Na3Tb(CO3)3 in #40 was studied in ML-DFT (r2SCAN), where its ZPVE equals 96 meV atom⁻¹.

the Mg-Ag-Ir compound Mg6AgIr in #187 was studied in ML-DFT (r2SCAN), where its VLT (10 nm film) equals 26 %.

Within ML-DFT (r2SCAN), the Pd-Pt-Ag compound PdPt4Ag in #123 is found to have an interband ε2 at 3 eV of 11.

K6IBrCl4 in #164 was studied in ML-r²SCAN+SOC, where its valence-band spin splitting equals 0.0 meV.

Within ML-hybrid DFT (HSE06), LiAsN2 in #15 is found to have an estimated minimum direct band gap with spin-orbit coupling of 4.2 eV.

Within ML-DFT (r2SCAN), La3RhPd2Zn2Ni in #38 is found to have a product of resistivity and electron mean free path along the most favourable axis of 15 ×10⁻¹⁶ Ω m².

Within ML-DFT (r2SCAN), Na2USiO6 in I41/acd (at 300 K) is found to have a percent of heat-carrying phonon scattering due to four-phonon processes of 23.

Within ML-DFT (r2SCAN), the Y-Hf-W compound YHf2W3 in #123 is found to have an ε′(633 nm) of -2.

Within ML-r²SCAN+U, Ca2Mn9PdRhO15F11 in #38 (at a temperature of 300 K) is found to have a percent of heat-carrying phonon scattering due to four-phonon processes of 10.

Sc5Mn in Cmmm was studied in ML-DFT (r2SCAN), where its Debye characteristic temperature equals 359 K.

Within ML-DFT (r2SCAN), yttrium silver uranium sulfide (Y2Ag2US6) in #12 is found to have an atomic volume of 26 Å³ per atom.

Ba4SbNTe in #63 (at a temperature of 300 K) was studied in ML-r²SCAN+rVV10, where its heat-capacity-weighted phonon–phonon linewidth in per cent of frequency equals 4.6.